Formula, Space group, Case, Theory, Result
monoclinic neodymium gallium borate (NdGa3(BO3)4), No. 6, "neutral B-site vacancy, boron-rich environment", ML-r²SCAN, formation enthalpy 9.65 eV
orthorhombic Ga3In2, No. 62, "Ga–In exchange defect, charge: 0", ML-r²SCAN, site-exchange energy for two neighboring atoms 0.24 eV